Estimates from a network trained on simulations (not simulated directly).

Q: What does ML-r2SCAN+rVV10 give for C16F10O10Zn2 [P-1]?
A: The predicted band-gap deformation potential dE_g/d ln V is 1.09 eV.

Task: estimate the ML-DFT-r2SCAN result for Y2TiSe5 (yttrium titanium selenide) [Cmc2_1].
Answer: predicted band-gap deformation potential dE_g/d ln V 1.56 eV

Task: estimate the ML-DFT-r2SCAN result for TlInO3 (thallium indium oxide) [Cc].
Answer: predicted band-gap deformation potential dE_g/d ln V -2.89 eV

Q: What does ML-DFT-r2SCAN give for CsBaLa3O6 [P321]?
A: The predicted band-gap deformation potential dE_g/d ln V is 0.17 eV.

Task: estimate the ML-DFT-r2SCAN result for SrNb3O7N [Cm].
Answer: predicted band-gap deformation potential dE_g/d ln V 0.34 eV

Q: What does ML-DFT-r2SCAN give for K3SiGeF11 [P4/mbm]?
A: The predicted band-gap deformation potential dE_g/d ln V is -2.66 eV.

Q: What does ML-DFT-r2SCAN give for YAs3O9 [Cc]?
A: The predicted band-gap deformation potential dE_g/d ln V is 0.10 eV.

Q: What does ML-DFT-r2SCAN give for Nd(OH)2Br [P2_1/m] (remark: 4f levels left out)?
A: The predicted band-gap deformation potential dE_g/d ln V is -0.59 eV.

Q: What does ML-DFT-r2SCAN give for Tl6SeSO7 [P2_1/m]?
A: The predicted band-gap deformation potential dE_g/d ln V is 2.71 eV.

Task: estimate the ML-r2SCAN+rVV10 result for C9H7NaO7 [P-1].
Answer: predicted band-gap deformation potential dE_g/d ln V 1.06 eV

Q: What does ML-DFT-r2SCAN give for Ba3Al3InMoO12 [P-1]?
A: The predicted band-gap deformation potential dE_g/d ln V is -0.43 eV.

Q: What does ML-DFT-r2SCAN give for SO3 [P6/mmm]?
A: The predicted band-gap deformation potential dE_g/d ln V is -1.95 eV.

Q: What does ML-r2SCAN+U give for LiCaMn2(HPO4)2(PO4) [C2/c]?
A: The predicted band-gap deformation potential dE_g/d ln V is -0.59 eV.

Q: What does ML-r2SCAN+rVV10 give for Ag2BeSiSe4 [I-42m]?
A: The predicted band-gap deformation potential dE_g/d ln V is -2.92 eV.

Task: estimate the ML-DFT-r2SCAN result for BaTi3VCu6SbO18 [Pm].
Answer: predicted band-gap deformation potential dE_g/d ln V 0.20 eV

Q: What does ML-DFT-r2SCAN give for CaBe2CuC4O12 [P21/c]?
A: The predicted band-gap deformation potential dE_g/d ln V is -0.22 eV.

Task: estimate the ML-r2SCAN+U result for NaYNiWO6 [P2_1/m].
Answer: predicted band-gap deformation potential dE_g/d ln V 1.53 eV

Q: What does ML-r2SCAN+U give for CuGe2O6 [P-1]?
A: The predicted band-gap deformation potential dE_g/d ln V is 0.15 eV.

Q: What does ML-r2SCAN+rVV10 give for Y3FeTe6 (yttrium iron telluride) [Cmc2_1]?
A: The predicted band-gap deformation potential dE_g/d ln V is 2.01 eV.

Task: estimate the ML-r2SCAN+U result for Mg2Ti6MnSbO20 [P1].
Answer: predicted band-gap deformation potential dE_g/d ln V -1.76 eV

Q: What does ML-r2SCAN+rVV10 give for C14H4N2O8Sn2 [C2/c]?
A: The predicted band-gap deformation potential dE_g/d ln V is 1.44 eV.

Task: estimate the ML-r2SCAN+rVV10 result for PbTe2S6 [C2/m].
Answer: predicted band-gap deformation potential dE_g/d ln V 1.11 eV

Q: What does ML-r2SCAN+rVV10 give for Ag2B2Se3S [P-1]?
A: The predicted band-gap deformation potential dE_g/d ln V is 0.18 eV.

Q: What does ML-DFT-r2SCAN give for Sc2Al3In3N8 [Cm]?
A: The predicted band-gap deformation potential dE_g/d ln V is -4.69 eV.

Task: estimate the ML-r2SCAN+rVV10 result for BiH24AuC28S2 [C2].
Answer: predicted band-gap deformation potential dE_g/d ln V 0.94 eV

Task: estimate the ML-r2SCAN+U result for SmNiO4 (samarium nickel oxide) [I4_122] (remark: 4f levels left out).
Answer: predicted band-gap deformation potential dE_g/d ln V -0.65 eV

Task: estimate the ML-DFT-r2SCAN result for SrMgCl4 (strontium magnesium chloride) [I4/mcm].
Answer: predicted band-gap deformation potential dE_g/d ln V -3.65 eV

Q: What does ML-DFT-r2SCAN give for TbLiS2 (terbium lithium sulfide) [P2_1/c] (remark: 4f levels left out)?
A: The predicted band-gap deformation potential dE_g/d ln V is 2.49 eV.

Q: What does ML-DFT-r2SCAN give for LaI3Sc4O12 [Im-3]?
A: The predicted band-gap deformation potential dE_g/d ln V is -1.19 eV.

Task: estimate the ML-DFT-r2SCAN result for YInP2 [P63/mmc].
Answer: predicted band-gap deformation potential dE_g/d ln V 1.26 eV